Wherever a method is named below, the value is a machine-learned estimate of what it would give, not a calculation or measurement. Some random noise has been added.

Entry for the interface between strontium(111) and Ta-ended ε-Fe2N-type ditantalum nitride (10-11) containing 6.6e14 atoms/cm² of fluorine (remark: this method has passed no lab check, and failed one on pairs that react): ML-estimated r2SCAN+rVV10 relaxed film-substrate work of separation = about 2.15 J m-2.
Result for the gold interstitial located at the silicon(001)/Hf2La2O7 boundary (remark: an idealized interface; a learned potential made the glass), ML-estimated r²SCAN level, best-site segregation energy (interface minus semiconductor interior): about -1.5 eV.
The ML-estimated HSE complex binding energy for neutral defects (energy cost of separating the pair) for Ag_i-Mo_Ti in rutile titanium dioxide (P4_2/mnm) is 2.16 eV.
In the ML-estimated HSE description of a pair made of Cl at the O position and a Ti interstitial (Cl_O–Tiᵢ) in bixbyite In₂O₃, the binding energy of the complex for neutral pair from neutral constituents (positive means attraction) is -1.17 eV.
For the zinc interstitial at the junction of YRh5 (relaxed from COD 1523668) and germanium(111) (remark: an idealized interface), we find the ML-estimated r²SCAN minimum segregation energy (interface minus semiconductor interior, at the most favourable site) to be -2.7 eV.
The ML-estimated HSE prediction for the attachment energy (one extra neutral interstitial joining a neutral cluster, positive if bound) of germanium containing an extra tungsten atom between lattice sites attached to a single Zn2V defect is 1.79 eV.
Evaluating the relaxed adhesion energy (work per area to split the interface, minimized over which surface keeps the impurity) for an interface holding hydrogen at a coverage of 2/3 ML between nickel(001) and hafnium oxide (101) (tetragonal zirconia type) (remark: this method failed a lab check: a work of adhesion's change between two substrates) with ML-estimated r2SCAN+rVV10 gives 0.9 J m-2.
For a system consisting of an interface between ditantalum silicide (CuAl2 type) and SiGe(001) containing a single bismuth atom replacing Si (remark: an idealized interface), the ML-estimated r²SCAN segregation energy (negative when the best interface site is more stable than a site inside the semiconductor) is about -0.5 eV.
Estimated relaxed separation energy per unit area for titanium(0001) in contact with paratellurite-type tellurium dioxide (101) across an interface containing 1.0e15 sulfur atoms per square centimetre (remark: not checked against measurements) (ML-estimated r²SCAN): 0.8 J m-2.
Question: For the Ti_i defect at the interface of tungsten digermanide on silicon(110) (remark: an idealized interface), what is the segregation energy (dopant energy at the best interface site minus that inside the semiconductor) in ML-estimated r²SCAN? Answer: about -1.28 eV.
Using ML-estimated HSE, we find that the binding energy Eb (neutral defects, isolated defects minus complex) for In_Al–Mn_i in aluminium arsenide is about 0.64 eV.
Method: ML-estimated r²SCAN; property: segregation energy (energy change on moving the dopant from inside the semiconductor to its most stable interface site); structure: substitutional antimony on the Si site placed at the TaCr2-on-silicon(111) interface (remark: an idealized interface); value: -0.5 eV.
The incremental interstitial binding energy obtained with ML-estimated HSE for one palladium atom in an interstitial position added to a cluster of two Si substituted next to a vacancy in α-Ge (remark: all defects neutral) is about 3.9 eV.
Note on a nearest-neighbor H(O)–F(i) pair in cassiterite (tin(IV) oxide): binding energy (positive if they attract) (between neutral defects) with ML-estimated HSE is 2.6 eV.
Our ML-estimated r²SCAN estimate of the relaxed work of separation (cost per unit area of detaching the film, with the impurity on the more favourable face) for silver(001) on ζ-Fe2N-type ditungsten carbide (111) with an amount of nitrogen equivalent to 3/4 ML between them (remark: not checked against measurements) is 0.85 J m-2.
